Estimates, from a fitted model

In contrast, Gd2.98Pb0.02Fe5O12 has an ML-estimated thermal conductivity of 7.4 W/(m K).

In contrast, Sr2SiS4 has an ML-estimated thermal conductivity of 1.76 W/(m K).

In contrast, PbCaO2 has an ML-estimated thermal conductivity of 3.05 W/(m K).

In contrast, Cs3InSe3 has an ML-estimated thermal conductivity of 0.388 W/(m K).